formula & method & ΔG$_{seg}$ (bulk → GB) [eV] \\
\hline
Ru in Ni at 700 K & ML-r²SCAN & -0.23 \\
Ru with Zr in solid solution (450 K) & ML-r²SCAN & -0.67 \\
O in Rh at 800 K & ML-r²SCAN & -1.13 \\
Cu with As in solid solution (650 K) & ML-r²SCAN & -0.60 \\
Ta with F in solid solution (850 K) & ML-r²SCAN & -1.37 \\
Ni with Tc in solid solution (900 K) & ML-r²SCAN & -0.22 \\
Ru with Br in solid solution (700 K) & ML-r²SCAN & -1.56 \\
Mo with Cd in solid solution (700 K) & ML-r²SCAN & -0.99 \\